Estimated by a model fitted to DFT

surrogate r²SCAN+rVV10 predicts that P-Ti3AlC(110) on cubic perovskite KMgH3(100) (remark: this method failed a lab check: work of separation) has a separation work of 0.96 J m-2.
surrogate r²SCAN+rVV10 gives antifluorite Na2O(111) on zircon-type HfSiO4(100) a separation work of 0.55 J m-2.
surrogate r²SCAN+rVV10 predicts that post-perovskite CaPtO3(110) on monoclinic Lu2WO6(001) has a separation work of 2.74 J m-2.
surrogate r²SCAN+rVV10 gives cubic NiMnSb(111) on orthorhombic Ag2BaSnS4(100) (remark: this method failed a lab check: work of separation) a separation work of 1.82 J m-2.
surrogate r²SCAN+rVV10 gives rhombohedral PdCoO2(0001) on monoclinic Ni3Sn4(001) a separation work of 3.93 J m-2.
surrogate r²SCAN+rVV10 predicts that Cmcm ZrSi2(010) on Fm-3m BaS(100) (remark: this method failed a lab check: work of separation) has a separation work of 1.07 J m-2.
surrogate r²SCAN+rVV10 gives bct In(101) on hexagonal PtSn(10-11) a separation work of 2.37 J m-2.
surrogate r²SCAN+rVV10 gives cubic ZnS(110) on monoclinic MnPS3(001) a separation work of 0.2 J m-2.
surrogate r²SCAN+rVV10 predicts that the Mo(110)/O-terminated PtCoO2(0001) interface (remark: this method has passed no lab check, and failed one on pairs that react) has an ideal work of separation (W_sep) of 4.33 J m-2.
surrogate r²SCAN+rVV10 predicts that tetragonal BaWO4(001) on tetragonal Zn3P2(001) has a separation work of 0.65 J m-2.
surrogate r²SCAN+rVV10 predicts that Pnma SrNbO3(010) on I-42d CuBS2(110) (remark: this method failed a lab check: work of separation) has a separation work of 1.09 J m-2.
surrogate r²SCAN+rVV10 predicts that B1 NdTe(100) on body-centered cubic Na(100) has a separation work of 0.43 J m-2.
surrogate r²SCAN+rVV10 predicts that P63/mmc PtSn(10-10) on P4/mmm FePt(100) has a separation work of 2.67 J m-2.
surrogate r²SCAN+rVV10 gives cubic Si(100) on trigonal Ag2BaS2(0001) a separation work of 0.96 J m-2.
surrogate r²SCAN+rVV10 predicts that Sb(0001) on NiGe(111) (MnP structure) (remark: this method has passed no lab check, and failed one on pairs that react) has an ideal work of separation (W_sep) of 0.85 J m-2.
surrogate r²SCAN+rVV10 gives hexagonal VB2(10-12) on cubic Ti2C(110) a separation work of 4.23 J m-2.
surrogate r²SCAN+rVV10 gives I41md TaAs(103) on Fm-3m RbBr(100) (remark: this method failed a lab check: work of separation) a separation work of 0.31 J m-2.
surrogate r²SCAN+rVV10 gives cubic Fe4N(100) on face-centered cubic Al(100) a separation work of 4.08 J m-2.
surrogate r²SCAN+rVV10 predicts that tetragonal Nb3Si2(100) on face-centered cubic Rh(100) has a separation work of 5.41 J m-2.
surrogate r²SCAN+rVV10 predicts that FeSi-type PdGa(110) on cubic SrPd2(111) has a separation work of 2.45 J m-2.
surrogate r²SCAN+rVV10 gives L12-ordered CuAu3(110) on cubic BaO(100) (remark: this method failed a lab check: work of separation) a separation work of 1.27 J m-2.
surrogate r²SCAN+rVV10 predicts that K(110) on ZrN(110) (rock salt structure) (remark: this method has passed no lab check, and failed one on pairs that react) has an ideal work of separation (W_sep) of 0.96 J m-2.
surrogate r²SCAN+rVV10 predicts that cubic NiAl(110) on orthorhombic CaAg(010) has a separation work of 1.86 J m-2.
surrogate r²SCAN+rVV10 gives the Au(111)/baddeleyite-structured ZrO2(−111) interface (remark: this method failed a lab check: a work of adhesion's change between two substrates) an ideal work of separation (W_sep) of 0.77 J m-2.
surrogate r²SCAN+rVV10 gives P63/mmc Hf(0001) on Pm-3m NbIr3(100) a separation work of 6.5 J m-2.
surrogate r²SCAN+rVV10 predicts that rhombohedral HgIn(11-20) on body-centered tetragonal Pa(101) has a separation work of 2.3 J m-2.
surrogate r²SCAN+rVV10 gives the Ni(001)/Ta-terminated Ta2N(10−11) interface (remark: this method has passed no lab check, and failed one on pairs that react) an ideal work of separation (W_sep) of 5.17 J m-2.
surrogate r²SCAN+rVV10 predicts that P-3m1 NiTe2(0001) on I4/mcm AgAuF4(112) (remark: this method failed a lab check: work of separation) has a separation work of 0.44 J m-2.
surrogate r²SCAN+rVV10 gives I4/mmm Ba3In2O6(001) on R-3m KLaS2(10-14) a separation work of 1.33 J m-2.
surrogate r²SCAN+rVV10 gives hexagonal Ta3AlC2(0001) on pyrite-type PdSb2(111) a separation work of 3.33 J m-2.
surrogate r²SCAN+rVV10 predicts that the Pd(001)/TiAl-terminated Ti3AlC(111) interface (remark: this method has passed no lab check, and failed one on pairs that react) has an ideal work of separation (W_sep) of 5.18 J m-2.
surrogate r²SCAN+rVV10 gives hexagonal WN(10-10) on CrB-type TaB(111) a separation work of 3 J m-2.